Machine-learning estimates, not calculations

At the ML-predicted HSE level, a vacancy of B next to interstitial Mn in BN (space group F-43m) shows a binding energy (positive if they attract) (Fermi level at the valence band's top) of 4.25 eV. At the estimated HSE level, the As-K pair (As<sub>Ga</sub>–K<sub>i</sub>) in GaN (gallium nitride) shows a binding energy (positive if they attract) (As_Ga(0) + K_i(+1) → As_Ga–K_i(+1)) of 0.4 eV. According to surrogate HSE, the Fe-Si pair (Fe<sub>Ge</sub>–Si<sub>Ge</sub>) in alpha-quartz germania (space group P3<sub>1</sub>21, no. 152) has a binding energy (positive if they attract) (Fe_Ge(+1) + Si_Ge(0) → Fe_Ge–Si_Ge(+1)) of 0.17 eV. According to ML-predicted HSE, Fe on Al's site next to Mn on Al's site in wurtzite AlN (space group P63mc) has a binding energy (positive if they attract) (Fe_Al(0) + Mn_Al(0) → Fe_Al–Mn_Al(0)) of 0.23 eV. At the estimated HSE level, the Ni-Ni pair (Ni<sub>i</sub>–Ni<sub>i</sub>) in HfO<sub>2</sub> (hafnia) (space group Pca2<sub>1</sub>, no. 29) shows a binding energy (positive if they attract) (Ni_i(+1) + Ni_i(+2) → Ni_i–Ni_i(+3)) of -0.16 eV. According to ML-estimated HSE, the Cu-Zr pair (Cu<sub>Al</sub>–Zr<sub>Al</sub>) in θ-aluminum oxide has a binding energy (positive if they attract) (Cu_Al(-1) + Zr_Al(+1) → Cu_Al–Zr_Al(0)) of 0.73 eV. At the ML-estimated HSE level, the C-N pair (C<sub>O</sub>–N<sub>O</sub>) in ZnO (zinc oxide) shows a binding energy (positive if they attract) (between neutral defects) of 1.03 eV. At the ML-estimated HSE level, interstitial H next to interstitial Na in α-quartz SiO2 (space group P3221) shows a binding energy (positive if they attract) (H_i(-1) + Na_i(+1) → H_i–Na_i(0)) of 1.76 eV. At the surrogate HSE level, the Hf-Se pair (Hf<sub>Sr</sub>–Se<sub>O</sub>) in antiferrodistortive STO shows a binding energy (positive if they attract) (Hf_Sr(0) + Se_O(0) → Hf_Sr–Se_O(0)) of 0.32 eV. According to surrogate HSE, the La-vacancy pair (La<sub>Hf</sub>–v<sub>Hf</sub>) in HfZrO<sub>4</sub> (HZO) (space group Pc, no. 7) (chemically ordered alloy) has a binding energy (positive if they attract) (Fermi level at the conduction band's bottom) of -0.16 eV. At the ML-estimated HSE level, Si on Ge's site next to interstitial Be in diamond-cubic Ge (space group Fd-3m) shows a binding energy (positive if they attract) (Si_Ge(0) + Be_i(0) → Si_Ge–Be_i(0)) of 0.26 eV. According to ML-estimated HSE, the F-Fe pair (F<sub>As</sub>–Fe<sub>Ga</sub>) in GaAs (gallium arsenide) has a binding energy (positive if they attract) (F_As(+2) + Fe_Ga(-1) → F_As–Fe_Ga(+1)) of 1.27 eV. According to surrogate HSE, Ta on W's site next to Zr on W's site in 2H-WS2 (space group P63/mmc) has a binding energy (positive if they attract) (Ta_W(-1) + Zr_W(-1) → Ta_W–Zr_W(-2)) of -0.53 eV. At the estimated HSE level, Mn on Ga's site next to interstitial N in zinc-blende GaSb (space group F-43m) shows a binding energy (positive if they attract) (Mn_Ga(-1) + N_i(-1) → Mn_Ga–N_i(-2)) of -0.02 eV. At the ML-estimated HSE level, the vacancy-Ni pair (v<sub>Si</sub>–Ni<sub>i</sub>) in Si (silicon) shows a binding energy (positive if they attract) (between neutral defects) of 1.33 eV. According to surrogate HSE, the In-Zn pair (In<sub>Ge</sub>–Zn<sub>Ge</sub>) in zinc-blende SiGe (chemically ordered alloy) has a binding energy (positive if they attract) (In_Ge(-1) + Zn_Ge(-2) → In_Ge–Zn_Ge(-3)) of -0.61 eV.